Machine-learning estimates, not calculations

Crystal  Symmetry  Case  Functional  Remark  Result
β-Si3N4  -  Ti_Si–Fe_i center  surrogate HSE06  -  binding energy of the complex (> 0 is attractive) for Ti_Si′ + Fe_i^× → (Ti_Si-Fe_i)′ 0.73 eV
InGaAs2  P-4m2, no. 115  Se_i migration, ordered zinc-blende, +2 charge state  ML-estimated r2SCAN  -  migration barrier 0.91 eV
zinc-blende GaAs  F-43m, no. 216  Nb_Ga–V_Ga center  ML-predicted HSE06  -  binding energy of the complex (> 0 is attractive) for Nb_Ga^•• + V_Ga′ → (Nb_Ga-V_Ga)^• 0.93 eV
monoclinic Ga2O3  -  Nb_Ga–Cl_i center  ML-estimated HSE06  shallow levels aren't counted  (+1/0) donor level above the valence band 3.41 eV
BAs  F-43m, no. 216  Au_i migration, zinc-blende, -1 charge state  surrogate r2SCAN  -  migration barrier 1.19 eV
wurtzite AlN  -  Se_N–Zn_Al center  surrogate HSE06  -  binding energy of the complex (> 0 is attractive) for neutral defects 5.48 eV
fluorite CaF2  -  N_i–Na_i center  estimated HSE06  -  binding energy of the complex (> 0 is attractive) for N_i^• + Na_i^• → (N_i-Na_i)^•• -0.23 eV
α-quartz GeO2  P3121, no. 152  C_O–N_O center  ML-predicted HSE06  shallow levels aren't counted  (+3/+2) triple donor level above the valence band 0.86 eV
TiO2  P42/mnm  Se migration by the interstitial mechanism, rutile, charge -2  ML-r2SCAN  -  migration barrier 1.48 eV
alpha-quartz SiO2  P3221, no. 154  B_Si–Sr_Si center  surrogate HSE06  -  binding energy of the complex (> 0 is attractive) for B_Si′ + Sr_Si^× → (B_Si-Sr_Si)′ 1.89 eV
θ-Al2O3  C2/m  Na on Al's site next to Na on Al's site  ML-HSE06  -  binding energy of the complex (> 0 is attractive) for Na_Al^× + Na_Al^× → (Na_Al-Na_Al)^× 1.76 eV
monoclinic ZrO2  -  As_O–Ga_Zr center  surrogate HSE06  shallow levels aren't counted  (+4/+2) transition level above the valence band 2.06 eV